Estimates for ideal, clean interfaces

Q: What does estimated r2SCAN+rVV10 give for cubic GaP(111)A covered by trigonal Ti6O(0001) (remark: this method failed a lab check: work of separation)?
A: The work per unit area to separate the interface into two free surfaces is 3.01 J m-2.

Task: estimate the estimated r2SCAN+rVV10 result for cubic SrF2(110) covered by rhombohedral PdCoO2(01-12) (remark: this method failed a lab check: work of separation).
Answer: work per unit area to separate the interface into two free surfaces 0.68 J m-2

Task: estimate the estimated r2SCAN+rVV10 result for monoclinic InGa3N4(010) [wurtzite (11-20)] covered by cubic TaIr3(100) (remark: this method failed a lab check: work of separation).
Answer: work per unit area to separate the interface into two free surfaces 4.52 J m-2

Q: What does estimated r2SCAN+rVV10 give for I4/mcm Ta2B(001) on P4/mmm NbIr(100)?
A: The work per unit area to separate the interface into two free surfaces is 5.78 J m-2.

Q: What does estimated r2SCAN+rVV10 give for the Ca(111)/TiSi(001) interface (remark: this method has passed no lab check, and failed one on pairs that react)?
A: The reversible work per unit area to separate the interface into two free surfaces is 1.78 J m-2.

Task: estimate the estimated r2SCAN+rVV10 result for the Al3Sc(111)/LaOBr(001) interface (remark: this method failed a lab check: a work of adhesion's change between two substrates).
Answer: reversible work per unit area to separate the interface into two free surfaces 0.29 J m-2

Q: What does estimated r2SCAN+rVV10 give for P-6m2 NbN(10-10) on P63mc InN(11-20) (remark: this method failed a lab check: work of separation)?
A: The work per unit area to separate the interface into two free surfaces is 1.08 J m-2.

Q: What does estimated r2SCAN+rVV10 give for orthorhombic CaPtO3(001) covered by cubic YbIn(111) (remark: this method failed a lab check: work of separation)?
A: The work per unit area to separate the interface into two free surfaces is 3.16 J m-2.

Task: estimate the estimated r2SCAN+rVV10 result for orthorhombic BaGeO3(001) covered by orthorhombic BaPd(010) (remark: this method failed a lab check: work of separation).
Answer: work per unit area to separate the interface into two free surfaces 0.78 J m-2

Q: What does estimated r2SCAN+rVV10 give for cubic GaSb(100) covered by hexagonal NbN(10-10) (remark: this method failed a lab check: work of separation)?
A: The work per unit area to separate the interface into two free surfaces is 0.71 J m-2.

Task: estimate the estimated r2SCAN+rVV10 result for orthorhombic V2C(010) covered by trigonal Ta2C(10-10).
Answer: work per unit area to separate the interface into two free surfaces 5.85 J m-2

Q: What does estimated r2SCAN+rVV10 give for cubic CoS2(100) covered by tetragonal RuO2(101)?
A: The work per unit area to separate the interface into two free surfaces is 0.66 J m-2.

Task: estimate the estimated r2SCAN+rVV10 result for the Ir(111)/HfGeO4(001) interface (remark: this method failed a lab check: a work of adhesion's change between two substrates).
Answer: reversible work per unit area to separate the interface into two free surfaces 1.08 J m-2

Q: What does estimated r2SCAN+rVV10 give for monoclinic CuAl(001) covered by cubic Ag(110)?
A: The work per unit area to separate the interface into two free surfaces is 2.11 J m-2.

Task: estimate the estimated r2SCAN+rVV10 result for hexagonal NbAu2(10-10) covered by cubic YB12(111).
Answer: work per unit area to separate the interface into two free surfaces 6 J m-2

Q: What does estimated r2SCAN+rVV10 give for cubic Ir(100) covered by tetragonal TaMoN(001)?
A: The work per unit area to separate the interface into two free surfaces is 3.34 J m-2.

Task: estimate the estimated r2SCAN+rVV10 result for rhombohedral NaRhO2(10-14) covered by tetragonal KGa3(112).
Answer: work per unit area to separate the interface into two free surfaces 1.43 J m-2

Q: What does estimated r2SCAN+rVV10 give for P63/mmc V2AlC(0001) on P21/c MoO2(010)?
A: The work per unit area to separate the interface into two free surfaces is 4.63 J m-2.

Task: estimate the estimated r2SCAN+rVV10 result for Fm-3m Co2FeAl(111) on P-31m SrSb2O6(11-20) (remark: this method failed a lab check: work of separation).
Answer: work per unit area to separate the interface into two free surfaces 2.58 J m-2

Task: estimate the estimated r2SCAN+rVV10 result for trigonal MgBe2N2(10-11) covered by SiO2(110) (I-42d).
Answer: work per unit area to separate the interface into two free surfaces 1.57 J m-2

Q: What does estimated r2SCAN+rVV10 give for cubic GaN(110) covered by orthorhombic CaSnO3(100)?
A: The work per unit area to separate the interface into two free surfaces is 1.96 J m-2.

Task: estimate the estimated r2SCAN+rVV10 result for Cmcm SrSn(010) on Fm-3m CoSi2(110).
Answer: work per unit area to separate the interface into two free surfaces 1.56 J m-2

Task: estimate the estimated r2SCAN+rVV10 result for orthorhombic OsP2(010) covered by hexagonal Co(10-10) (remark: this method failed a lab check: work of separation).
Answer: work per unit area to separate the interface into two free surfaces 3.37 J m-2

Task: estimate the estimated r2SCAN+rVV10 result for cubic SrTiO3(110) covered by cubic Co3O4(110).
Answer: work per unit area to separate the interface into two free surfaces 2.55 J m-2